Estimates, from a fitted model

Nominal ML-estimated bulk modulus of MnH₂SeO₅: 46.1 GPa
Nominal ML-estimated bulk modulus of PrOs₃.₆Fe₀.₄Sb₁₂: 107 GPa
Nominal ML-estimated bulk modulus of SnGeS: 38.1 GPa
Nominal ML-estimated bulk modulus of I3Rb: 5.9 GPa
Nominal ML-estimated bulk modulus of PdK₂N₄Cl₂O₈: 14.7 GPa
Nominal ML-estimated bulk modulus of Cd₂Hf₃TeCl₂O₉: 73 GPa
Nominal ML-estimated bulk modulus of Y₀.₂Ga₀.₈N: 168 GPa
Nominal ML-estimated bulk modulus of Ir₂Ho₂Sr₈Ba₂O₁₇: 91 GPa